{"formula": "Se₀.₆₄Ti₀.₂₇S₀.₀₉ glass", "xc": "ML-r2SCAN+rVV10", "remark": "a learned potential made the glass", "elastic modulus [GPa]": 30.5}
{"formula": "tetragonal Mo₂YCaO₈", "sg": "I4̄", "xc": "ML-HSE06", "predicted bandgap energy [eV]": 1.50}
{"formula": "Li2MgCdBi2", "sg": "P-4m2", "case": "(001) surface", "xc": "ML-r2SCAN", "r²SCAN ΔE_ads(O) [eV]": 0.19}
{"formula": "monoclinic AgAl₃Ca₂", "sg": "Cm", "xc": "ML-r2SCAN", "compression modulus [GPa]": 56}
{"formula": "Sn(100)/LiGaO₂(100) (β-NaFeO2 type) stack", "xc": "ML-r2SCAN+rVV10", "remark": "this method failed a lab check", "ideal work of separation [J/m2]": 1.17}
{"formula": "trigonal Ga₂Rh₃Ti", "sg": "P3̄m1", "xc": "ML-r2SCAN", "plasma energy [eV]": 3.02}
{"formula": "monolayer PbI2 on Bi(01-12)", "xc": "ML-r2SCAN+rVV10 with HSE06 band edges", "remark": "this method failed a lab check", "n-SBH [eV]": -0.09}
{"formula": "orthorhombic SnGe₃O₈", "sg": "Immm", "case": "Ga_Sn center", "xc": "an ML model of the study of a defect (r2SCAN, against HSE06's band edges, with one trapped carrier's self-interaction removed)", "remark": "further charges may be stable", "mid-gap defect formation energy in the most favourable chemical-potential limit [eV]": 0.35}
{"formula": "YSi(010) [Cmcm] on top of Sb₂Te(0001) [P3̄m1]", "xc": "ML-r2SCAN+rVV10", "remark": "this method failed a lab check", "ideal work of separation [J/m2]": 1.31}
{"formula": "Cr(110)/LaOCl(001) (matlockite type) stack", "xc": "ML-r2SCAN+rVV10", "remark": "this method failed a lab check", "ideal work of separation [J/m2]": 0.74}
{"formula": "orthorhombic AuCo₂Ca₂N", "sg": "Immm", "case": "(017) slab", "xc": "ML-r2SCAN", "WF [eV]": 3.25}
{"formula": "In3Ag3TeSe3O2", "sg": "P1", "case": "Te vacancy", "xc": "ML-HSE06", "remark": "further charges may be stable", "charge-state transition level (0/1-) referenced to the VBM [eV]": 0.91}
{"formula": "RbAgO(100) [I4/mmm]/GaN(110) [F4̄3m] heterostructure", "xc": "ML-r2SCAN+rVV10 with HSE06 band edges", "valence band offset of RbAgO with respect to GaN [eV]": -0.05}
{"formula": "N12H12BrP", "sg": "C2/m", "xc": "ML-HSE06", "predicted bandgap energy [eV]": 5.62}
{"formula": "tetragonal PtCsF₄", "sg": "I4/mcm", "xc": "ML-r2SCAN", "effective mass of holes [m_e]": 11.2}
{"formula": "trigonal CdCuP", "sg": "P3m1", "xc": "ML-r2SCAN", "plasma energy [eV]": 4.42}